Estimated by a model fitted to DFT

ML-HSE06 predicts that a Re_Hf substitution paired with a Cu interstitial in monoclinic HfO2 has a charge-conserving binding energy for Re_Hf(-1) + Cu_i(+1) → Re_Hf–Cu_i(0) of 1.06 eV.